Estimates, from a fitted model

# ML-estimated band gap E_g [electron volts]; ML-estimated shear modulus μ [GPa]
Cd0.16Mg0.84Se | 3.40 18.3
Rb2La10H6O19 | 5.05 34.5
Tm3AgSe5 | 1.91 25.7
GaSe0.5Al0.5 | 1.44 26.1
K0.9Na0.1Sb2 | 0.78 8.8
Al0.94Ga0.06As0.56Sb0.44 | 1.62 36.5
RbGaSe2 | 2.71 11.4
InSb2S4I | 1.78 14.5
Y0.12La2.88LuSe6 | 1.31 30.5
Lu0.3Ho0.7VO4 | 3.68 54
Na3Ca3GaAs4 | 1.34 22.7
BiSCl0.09I0.91 (Pnma, #62) | 1.58 12.4
K3Sb2I9 (P-3m1, #164) | 1.99 6.3
Rb2HfP2 | 1.30 11.5
Tl0.89In0.9Sn0.11Se2 | 1.64 13.6
Lu4Cr3O12 | 1.09 74
Pr4Se3Cl3N | 2.70 26.5
ReInSe2 | 0.64 21.3
CsZn2GaO4 | 3.94 36.6
CrPSe | 0.70 40.2
TlZn5V3O13 | 2.73 36.1
SrSiTeS6 | 2.48 15.7
CH5N2SnCl3 | 3.42 6.0
Ca2Ti2Ta6MnO22 | 2.84 78
GaTe0.62Se0.38 | 1.60 17.2
K2Ga3NiO6 | 3.45 31.9
Li8SiS6 | 4.06 23.6
CsEuSe2 | 1.59 15.7
SrYTe3Au | 1.28 19.2
SnAsS | 0.99 23.2
Tl4HgCl6 | 3.16 7.4
Pb0.36Sn0.64Se | 0.20 26.2